Zn4As6OLi12(211) (space group I-43m), from the bulk band edges / ML-DFT (r2SCAN) / ionization potential: 3.85 eV
chalcopyrite ZnSnSb2(102), from the bulk band edges / ML-DFT (r2SCAN) / ionization potential: 4.57 eV
K10O3I4(001) (space group I4/mmm), from the bulk band edges / ML-hybrid DFT (HSE06) / ionization potential: 3.23 eV
BaSr5Te6(131) (space group C2/m), from the bulk band edges / ML-hybrid DFT (HSE06) / ionization potential: 4.83 eV
NaBiIn4S8(11-20) (space group R3m), from the bulk band edges / ML-hybrid DFT (HSE06) / ionization potential: 6.06 eV
FeSbO4 (space group P-421m), (100) surface, from the bulk band edges / ML-hybrid DFT (HSE06) / ionization potential: 9.09 eV
K2Tl2CdF6(20-1) (space group C2/m), from the bulk band edges / ML-DFT (r2SCAN) / ionization potential: 5.74 eV
RbBiS2(010) (space group P21/c), from the bulk band edges / ML-hybrid DFT (HSE06) / ionization potential: 5.02 eV